Estimates, from a fitted model

# ML-estimated average atomic volume [Å³]; ML-estimated bulk modulus K [GPa]; ML-estimated shear modulus G [GPa]; ML-estimated Debye temperature Θ_D [K]
SmCuAsO | 16.3 105 45.4 291
Sr2Ca2Hf2NiS2 | 27 47.6 24.8 220
Li16ZnH12O12 | 8.7 29.6 25.0 547
TbErGa | 26 61 33.6 225
Na2Hg2Zn | 23 25.8 10.3 146
Ba2V2Fe2As4O | 19.7 68 41.0 272
BaH3CSO7 | 11.5 33.9 14.9 303
Ba0.5K0.5SbO3 | 14.4 128 71 467